Rough figures, taken from calculations and perturbed at random

Calculations on the Li_{Ga}-Zn_{Ga} associate in alpha-GaN with approximate HSE06 (remark: the host may rearrange around Li_Ga–Zn_Ga(+1); a lower state of Li_Ga–Zn_Ga(+1) may be missing) yield a pair binding energy (positive if bound) for Li_{Ga}^{•} + Zn_{Ga}^{×} ⇌ (Li_{Ga}–Zn_{Ga})^{•} of 1.29 eV. Calculations on the Au_{Si}-Mn_{i} associate in diamond cubic Si (No. 227) with approximate HSE06 yield a pair binding energy (positive if bound) for Au_{Si}′ + Mn_{i}^{×} ⇌ (Au_{Si}–Mn_{i})′ of 2.26 eV. Calculations on the Mg_{B}-V_{B} associate in BN (No. 216) with approximate HSE06 (remark: Mg_B–v_B can rearrange into a lower defect) yield a pair binding energy (positive if bound) for Mg_{B}′ + V_{B}′ ⇌ (Mg_{B}–V_{B})′′ of -0.2 eV. With approximate HSE06, we obtain for the Hf_{Zr}-La_{Zr} associate in monoclinic ZrO2 a pair binding energy (positive if bound) for EF at midgap of 0.32 eV. Calculations on the F_{O}-Mg_{Hf} associate in ordered Hf0.5Zr0.5O2 (No. 7) (an ordered alloy) with approximate HSE06 (remark: the host may rearrange around Mg_Hf(0)) yield a pair binding energy (positive if bound) for neutral pair from neutral constituents of 5.12 eV. Calculations on the Cl_{C}-H_{i} associate in 4H-SiC with approximate HSE06 yield a pair binding energy (positive if bound) for Cl_{C}^{×} + H_{i}′ ⇌ (Cl_{C}–H_{i})′ of 0.93 eV. Calculations on the In_{Zn}-H_{i} associate in zincite (ZnO) with approximate HSE06 yield a pair binding energy (positive if bound) for In_{Zn}^{•} + H_{i}^{•} + 2 e⁻ ⇌ (In_{Zn}–H_{i})^{×} of -0.41 eV. Calculations on O on S's site next to P on S's site in 2H-MoS2 (P63/mmc) with approximate HSE06 yield a pair binding energy (positive if bound) for O_{S}^{×} + P_{S}′ + h⁺ ⇌ (O_{S}–P_{S})^{×} of 0.49 eV. Calculations on the N_{O}-Si_{Ge} associate in alpha-quartz GeO2 with approximate HSE06 yield a pair binding energy (positive if bound) for N_{O}′ + Si_{Ge}^{×} ⇌ (N_{O}–Si_{Ge})′ of -0.38 eV. Calculations on As on Ga's site next to N on As's site in zinc-blende GaAs (F-43m) with approximate HSE06 yield a pair binding energy (positive if bound) for As_{Ga}^{×} + N_{As}^{×} ⇌ (As_{Ga}–N_{As})^{×} of 0.83 eV. With approximate HSE06, we obtain for the C_{Si}-V_{Si} associate in α-quartz SiO2 (remark: C_Si–v_Si(0) may not be converged; C_Si–v_Si can rearrange into a lower defect) a pair binding energy (positive if bound) for neutral pair from neutral constituents of -0.05 eV. Calculations on the Sr_{Hf}-Zr_{Hf} associate in monoclinic HfO2 (No. 14) with approximate HSE06 yield a pair binding energy (positive if bound) for EF at midgap of -0.34 eV. Calculations on the Zn_{Ga}-Zn_{Ga} associate in zinc-blende GaSb with approximate HSE06 yield a pair binding energy (positive if bound) for EF at midgap of -0.06 eV. With approximate HSE06, we obtain for the S_{N}-Ti_{Al} associate in w-AlN a pair binding energy (positive if bound) for S_{N}^{•} + Ti_{Al}^{×} ⇌ (S_{N}–Ti_{Al})^{•} of 0.56 eV. Calculations on the Be_{C}-O_{C} associate in diamond (C) with approximate HSE06 yield a pair binding energy (positive if bound) for Be_{C}^{×} + O_{C}^{•} ⇌ (Be_{C}–O_{C})^{•} of 5.1 eV. With approximate HSE06, we obtain for the V_{Zn}-H_{i} associate in zinc-blende ZnSe (remark: the host may rearrange around v_Zn–H_i(+1)) a pair binding energy (positive if bound) for V_{Zn}^{×} + H_{i}^{•} ⇌ (V_{Zn}–H_{i})^{•} of 1.1 eV. With approximate HSE06, we obtain for the Al_{Si}-Ti_{Si} associate in beta-Si3N4 (No. 176) a pair binding energy (positive if bound) for EF at the CBM of -0.95 eV. With approximate HSE06, we obtain for the B_{Ge}-In_{Ge} associate in diamond-cubic Ge (No. 227) a pair binding energy (positive if bound) for EF at the VBM of -0.16 eV. With approximate HSE06, we obtain for the Si_{As}-Si_{As} associate in cubic BAs a pair binding energy (positive if bound) for Si_{As}′ + Si_{As}′ + h⁺ ⇌ (Si_{As}–Si_{As})′ of -0.21 eV. With approximate HSE06, we obtain for Si on Hf's site next to a vacancy of Hf in HfSiO4 (I41/amd) (remark: Si_Hf–v_Hf(-4) may not be converged; v_Hf(-4) may not be converged) a pair binding energy (positive if bound) for Si_{Hf}^{×} + V_{Hf}′′′′ ⇌ (Si_{Hf}–V_{Hf})′′′′ of 3.25 eV. Calculations on the Al_{La}-Sr_{La} associate in hexagonal La2O3 with approximate HSE06 yield a pair binding energy (positive if bound) for neutral pair from neutral constituents of 0.56 eV. With approximate HSE06, we obtain for the C_{O}-F_{O} associate in monoclinic Ga2O3 a pair binding energy (positive if bound) for C_{O}′′ + F_{O}^{•} ⇌ (C_{O}–F_{O})′ of 1.85 eV. Calculations on the Ge_{Al}-Y_{Al} associate in α-Al2O3 with approximate HSE06 yield a pair binding energy (positive if bound) for EF at midgap of 0.08 eV. Calculations on the Y_{Ca}-Y_{Ca} associate in CaF2 (No. 225) with approximate HSE06 yield a pair binding energy (positive if bound) for Y_{Ca}^{•} + Y_{Ca}^{•} ⇌ (Y_{Ca}–Y_{Ca})^{••} of -0.57 eV. Calculations on the V_{O}-V_{Ti} associate in antiferrodistortive SrTiO3 with approximate HSE06 (remark: sensitive to the host's soft mode; the perfect host can distort, which the reference lacks; the host may rearrange around v_O–v_Ti(+2); a lower state of v_O–v_Ti(+2) may be missing; the host may rearrange around v_Ti(0); v_Ti can rearrange into a lower defect) yield a pair binding energy (positive if bound) for V_{O}^{••} + V_{Ti}^{×} ⇌ (V_{O}–V_{Ti})^{••} of 0.99 eV. With approximate HSE06, we obtain for the Te_{P}-V_{Ga} associate in 3C-GaP (remark: v_Ga can rearrange into a lower defect) a pair binding energy (positive if bound) for EF at midgap of 1.82 eV. Calculations on the Be_{Ga}-Zn_{Ga} associate in CuAu-type In0.5Ga0.5As (an ordered alloy) with approximate HSE06 yield a pair binding energy (positive if bound) for Be_{Ga}′ + Zn_{Ga}′ ⇌ (Be_{Ga}–Zn_{Ga})′′ of -0.22 eV. Calculations on C on O's site next to Ti on In's site in bixbyite In2O3 (Ia-3) with approximate HSE06 yield a pair binding energy (positive if bound) for C_{O}^{••} + Ti_{In}^{•} + 2 e⁻ ⇌ (C_{O}–Ti_{In})^{•} of 0.53 eV. With approximate HSE06, we obtain for the C_{As}-C_{As} associate in B3 AlAs a pair binding energy (positive if bound) for C_{As}′ + C_{As}′ ⇌ (C_{As}–C_{As})′′ of -0.46 eV. Calculations on the Mg_{Sc}-V_{Sc} associate in cubic Sc2O3 with approximate HSE06 yield a pair binding energy (positive if bound) for neutral pair from neutral constituents of 0.57 eV. With approximate HSE06, we obtain for the Al_{Ti}-Mg_{Ti} associate in rutile (TiO2) (remark: sensitive to the host's soft mode) a pair binding energy (positive if bound) for neutral pair from neutral constituents of 0.68 eV. Calculations on Hf on In's site next to a vacancy of Ga in InGaZnO4 (P2/m) (an ordered alloy) with approximate HSE06 (remark: Hf_In–v_Ga can rearrange into a lower defect; v_Ga can rearrange into a lower defect) yield a pair binding energy (positive if bound) for Hf_{In}^{•} + V_{Ga}′′′ ⇌ (Hf_{In}–V_{Ga})′′ of 0.98 eV.